The (011) surface plane of BaMnP₂O₇ [P2₁/c] (from the bulk band edges) was studied in ML-r2SCAN, where its ionisation energy equals 4.7 eV. Within ML-r2SCAN+U, the (10-1) surface of HfIn4Ni2PbO12 [P21/c] (from the bulk band edges) is found to have an ionisation energy of 6.3 eV. The (010) surface plane of LaCS [C2/m] (from the bulk band edges) was studied in ML-r2SCAN, where its ionisation energy equals 5.2 eV. Within ML-r2SCAN, the (011̄8) surface plane of CaNbF₆ [R3̄m] (from the bulk band edges) is found to have an ionisation energy of 4.5 eV. The (101̄1) surface plane of cadmium dibromide [P3̄m1] (from the bulk band edges) was studied in ML-HSE06, where its ionisation energy equals 8.0 eV. Within ML-HSE06, the (11-1) surface of C6H14N8O2 [C2/c] (from the bulk band edges) is found to have an ionisation energy of 7.0 eV. The (110) surface plane of Rb₂UWSb₂O₁₂ [P2] (from the bulk band edges) was studied in ML-HSE06, where its ionisation energy equals 7.8 eV. The (211) surface plane of Cs₃Nd₃Sc₅Te₆AsS₆ [I4̄] (from the bulk band edges) was studied in ML-HSE06 (remark: 4f levels left out), where its ionisation energy equals 4.8 eV. The (010) surface plane of ordered Cd₀.₅Zn₀.₅S [Cm] (from the bulk band edges) was studied in ML-HSE06, where its ionisation energy equals 6.6 eV. The (101) surface plane of Mg₂MnO₄ [I4/mmm] (from the bulk band edges) was studied in ML-r2SCAN+U, where its ionisation energy equals 6.1 eV. Within ML-HSE06, the (011̄3) surface plane of BaHf(PO₄)₂ [P3̄m1] (from the bulk band edges) is found to have an ionisation energy of 8.7 eV. The (001) surface of KBH4 [P42/nmc] (from the bulk band edges) was studied in ML-r2SCAN, where its ionisation energy equals 7.0 eV. The (011̄1) surface plane of BaZrSb₂O₆ [P3̄m1] (from the bulk band edges) was studied in ML-HSE06, where its ionisation energy equals 5.9 eV. The (001) surface plane of barium tellurite [P2₁/m] (from the bulk band edges) was studied in ML-HSE06, where its ionisation energy equals 5.8 eV. The (101̄) surface plane of Cu₃AlGeS₅ [P1] (from the bulk band edges) was studied in ML-HSE06, where its ionisation energy equals 5.9 eV. The (101) surface plane of Li₈As₂Po [Immm] (from the bulk band edges) was studied in ML-HSE06, where its ionisation energy equals 3.4 eV.